Surrogate-model predictions

Crystal  Symmetry  System  Functional  Remark  Result
beta-Si3N4  P63/m  P_Si-Zr_Si pair  ML-HSE06  -  charge-conserving binding energy for P_Si(-1) + Zr_Si(-1) → P_Si–Zr_Si(-2) 0.77 eV
alpha-Al2O3  -  Y on the Al sublattice next to the Lu-on-Al substitution  surrogate HSE06  shallow levels aren't counted  thermodynamic +2/+1 level above the valence band 0.15 eV
β-Ga2O3  -  extra, interstitial Mn atom next to an O atom at an interstitial site  ML-HSE06  -  binding energy (positive if they attract) (Mn_i(+2) + O_i(+1) → Mn_i–O_i(+3)) 0.24 eV
wurtzite AlN  -  K in place of one Al atom paired with O substituting for N  estimated HSE06  shallow levels aren't counted  thermodynamic charge transition level (+1/0) from the valence band 1.09 eV
fluorite CaF2  -  Mn on Ca's site next to Na on Ca's site  ML-estimated HSE06  -  complex binding energy for total charge +2 0.38 eV
fluorite CeO2  -  In on the Ce sublattice directly beside the O vacancy  ML-estimated HSE06  -  binding energy of the complex formed via In_Ce(-1) + v_O(0) → In_Ce–v_O(-1) 0.82 eV
rhombohedral LaAlO3  -  C atom occupying a La site paired with Mg substituting for Al  ML-HSE06  -  binding energy for C_La(-3) + Mg_Al(-1) → C_La–Mg_Al(-4) 0.06 eV
SiC  P63mc  indium migration by the vacancy mechanism, 4H, on C's site, paired with a vacancy of C, charge -2  surrogate HSE06  -  rate-limiting migration barrier 4.8 eV